Properties predicted by machine learning for materials that may not exist (not simulated directly).

ML-r2SCAN with HSE06 band edges predicts that C_As in IrRhTi2As2 in Pm (remark: further charges may be stable) has a (0/−) acceptor level above the valence band of 0.28 eV.
ML-hybrid DFT (HSE06) gives Zn on Y's site in YF3 in P-3c1 (remark: further charges may be stable) a (0/−) acceptor level above the valence band of 1.35 eV.
ML-hybrid DFT (HSE06) gives C_S in CuSbS3 in P21/c (remark: further charges may be stable) a (0/−) acceptor level above the valence band of 0.61 eV.
ML-hybrid DFT (HSE06) gives Al_Mg in MnMg2N2 in C2/m (remark: further charges may be stable) a (0/−) acceptor level above the valence band of 1.42 eV.
ML-r2SCAN with HSE06 band edges predicts that W_Ta in Ta3RbO8 in C2/c (remark: further charges may be stable) has a (0/−) acceptor level above the valence band of 4.26 eV.
ML-r2SCAN with HSE06 band edges predicts that Al_Si in NaSi in C2/c (remark: further charges may be stable) has a (0/−) acceptor level above the valence band of 0.68 eV.
ML-hybrid DFT (HSE06) predicts that Pr_Li in MoLiRbO4 in Cc (remark: further charges may be stable; 4f levels left out) has a (0/−) acceptor level above the valence band of 5.73 eV.
ML-r2SCAN+rVV10 with HSE06 band edges predicts that Li on Hg's site in HgCdSeS in R3m (remark: further charges may be stable) has a (0/−) acceptor level above the valence band of 0.02 eV.